Surrogate-model predictions

ML-r2SCAN+rVV10 predicts that a TaSe$_{3}$(001) (P2$_{1}$/m)/TaSb$_{2}$(001) (C2/m) stack has an ideal work of separation of 1.91 J/m2.
ML-r2SCAN+rVV10 gives Ca(111)/β-YF3-type YF$_{3}$(001) (remark: this method failed a lab check: a work of adhesion's change between two substrates) an ideal work of separation of 1 J/m2.
ML-r2SCAN+rVV10 predicts that a Ti$_{4}$O$_{5}$(001) (I4/m)/ZrRu(100) (Pm$\bar{3}$m) stack has an ideal work of separation of 3.51 J/m2.
ML-r2SCAN+rVV10 gives Pnma ZrGe(001) on Pnma Ir2Si(001) an ideal work of separation of 3.32 J/m2.
ML-r2SCAN+rVV10 gives a ZrAl$_{3}$(001) (I4/mmm)/BaSnO$_{3}$(100) (Pm$\bar{3}$m) stack (remark: this method failed a lab check: work of separation) an ideal work of separation of 2.97 J/m2.
ML-r2SCAN+rVV10 gives a MoB$_{2}$(01$\bar{1}$2) (R$\bar{3}$m)/Ir(111) (Fm$\bar{3}$m) stack an ideal work of separation of 4.11 J/m2.
ML-r2SCAN+rVV10 gives a Sn(101) (I4$_{1}$/amd)/Sr$_{3}$BiN(110) (Pm$\bar{3}$m) stack (remark: this method failed a lab check: work of separation) an ideal work of separation of 1.19 J/m2.
ML-r2SCAN+rVV10 predicts that Ni(111)/Pd-ended delafossite-type PdCoO$_{2}$(0001) (remark: this method has passed no lab check, and failed one on pairs that react) has an ideal work of separation of 4.75 J/m2.
ML-r2SCAN+rVV10 predicts that a TaRu(101) (P4/mmm)/NaMgAs(001) (P4/nmm) stack (remark: this method failed a lab check: work of separation) has an ideal work of separation of 0.88 J/m2.
ML-r2SCAN+rVV10 gives a HoMg(100) (Pm$\bar{3}$m)/PbClF(001) (P4/nmm) stack (remark: this method failed a lab check: work of separation) an ideal work of separation of 1.66 J/m2.
ML-r2SCAN+rVV10 predicts that a LiZn(100) (Fd$\bar{3}$m)/ThO$_{2}$(110) (Fm$\bar{3}$m) stack (remark: this method failed a lab check: work of separation) has an ideal work of separation of 1.06 J/m2.
ML-r2SCAN+rVV10 gives a TiAl(001) (P4/mmm)/Zr$_{5}$Al$_{3}$C(10$\bar{1}$0) (P6$_{3}$/mcm) stack an ideal work of separation of 3.96 J/m2.
ML-r2SCAN+rVV10 gives a SnS(100) (Pnma)/TiO$_{2}$(101) (P4$_{2}$/mnm) stack an ideal work of separation of 0.36 J/m2.
ML-r2SCAN+rVV10 gives a ScAl$_{3}$(111) (Pm$\bar{3}$m)/FeSe$_{2}$(001) (Pnnm) stack (remark: this method failed a lab check: work of separation) an ideal work of separation of 2.08 J/m2.
ML-r2SCAN+rVV10 predicts that an YH$_{2}$(111) (Fm$\bar{3}$m)/YCo$_{5}$(0001) (P6/mmm) stack has an ideal work of separation of 2.65 J/m2.
ML-r2SCAN+rVV10 gives Fm-3m ScSe(100) on I4/mmm Mn2Au(001) an ideal work of separation of 1.59 J/m2.
ML-r2SCAN+rVV10 predicts that a PrMg(100) (Pm$\bar{3}$m)/Sc$_{5}$Si$_{3}$(0001) (P6$_{3}$/mcm) stack has an ideal work of separation of 2.06 J/m2.
ML-r2SCAN+rVV10 gives Fd-3m NdPt2(100) on Pm-3m LaCd(100) an ideal work of separation of 3.13 J/m2.
ML-r2SCAN+rVV10 gives Y(0001)/fluorite-type CoSi$_{2}$(110) (remark: this method has passed no lab check, and failed one on pairs that react) an ideal work of separation of 3.32 J/m2.
ML-r2SCAN+rVV10 predicts that a Mg(10$\bar{1}$0) (P6$_{3}$/mmc)/SrSb$_{2}$O$_{6}$(11$\bar{2}$0) (P$\bar{3}$1m) stack (remark: this method failed a lab check: work of separation) has an ideal work of separation of 3.26 J/m2.
ML-r2SCAN+rVV10 predicts that I4/mmm TiAl3(112) on F-43m CuBr(110) (remark: this method failed a lab check: work of separation) has an ideal work of separation of 1.25 J/m2.
ML-r2SCAN+rVV10 predicts that an Ag(100) (Fm$\bar{3}$m)/V$_{3}$Ge(100) (Pm$\bar{3}$n) stack has an ideal work of separation of 2.48 J/m2.
ML-r2SCAN+rVV10 gives a Pt(110) (Fm$\bar{3}$m)/YbIn(111) (Pm$\bar{3}$m) stack an ideal work of separation of 4.04 J/m2.
ML-r2SCAN+rVV10 gives a Nb$_{2}$AlC(0001) (P6$_{3}$/mmc)/LaNi$_{2}$(100) (Fd$\bar{3}$m) stack an ideal work of separation of 3.95 J/m2.
ML-r2SCAN+rVV10 predicts that Pm-3m TbHg(100) on P63/mmc Nd(0001) has an ideal work of separation of 2.26 J/m2.
ML-r2SCAN+rVV10 gives Pm-3m VTc(100) on P42/n Hf3Ge(100) an ideal work of separation of 5.04 J/m2.
ML-r2SCAN+rVV10 predicts that La(001)/MnP-type NiSi(210) (remark: this method has passed no lab check, and failed one on pairs that react) has an ideal work of separation of 3.17 J/m2.
ML-r2SCAN+rVV10 predicts that a Ti(10$\bar{1}$0) (P6$_{3}$/mmc)/TaO$_{2}$(100) (P4$_{2}$/mnm) stack has an ideal work of separation of 3.91 J/m2.
ML-r2SCAN+rVV10 predicts that a Cu(100) (Fm$\bar{3}$m)/SrH$_{2}$(011) (Pnma) stack (remark: this method failed a lab check: work of separation) has an ideal work of separation of 1.49 J/m2.
ML-r2SCAN+rVV10 gives Fm-3m Ag(110) on Pm-3m PrMg(110) an ideal work of separation of 1.96 J/m2.
ML-r2SCAN+rVV10 gives a NiSb$_{2}$(010) (Pnnm)/LiGa(110) (Fd$\bar{3}$m) stack an ideal work of separation of 1.24 J/m2.
ML-r2SCAN+rVV10 predicts that an AlInN$_{2}$(100) (Pmc2$_{1}$) [wurtzite (11-20)]/InSe(0001) (R3m) stack has an ideal work of separation of 0.39 J/m2.